Machine-learning estimates, not calculations

[ML-HSE06] bulk 2H-WS2, complex of C substituting for S and Mg in place of one W atom (remark: shallow levels aren't counted): transition level for -2/-3 relative to the VBM = 1.36 eV
[ML-HSE06] anatase TiO2, vacancy on the Ti sublattice with Cu at an interstitial site as its nearest neighbour (remark: shallow levels aren't counted): ε(+1/-2) above the valence band maximum = 1.65 eV
[ML-estimated HSE06] monoclinic HfO2 [P21/c], Se on O's site next to Si on Hf's site (remark: shallow levels aren't counted): transition level above valence band (+2/0) = 1.97 eV
[surrogate HSE06] HfZrO4 [Pc], Mn on Hf's site next to interstitial H, an ordered alloy (remark: shallow levels aren't counted): -1/-2 thermodynamic level (from VBM) = 4.38 eV
[ML-HSE06] 3C-SiC [F-43m], O replacing a C atom paired with substitutional S on the C sublattice (remark: shallow levels aren't counted): +4/+2 level relative to the VBM = 0.7 eV
[surrogate HSE06] silicon, V_Si-Na_i complex (remark: shallow levels aren't counted): 0/-1 charge-state transition energy above the VBM = 0.69 eV
[ML-predicted HSE06] rhombohedral LaAlO3, nearest-neighbour configuration of Sr at a site normally held by La and a single Re atom replacing Al (remark: shallow levels aren't counted): location of ε(0/-1) above the valence band edge = 4.28 eV
[ML-predicted HSE06] zinc-blende GaAs, Sc_Ga substitutional defect paired with a single Ga vacancy at nearest-neighbour distance (remark: shallow levels aren't counted): ε(0/-1) referenced to the valence band edge = 0.22 eV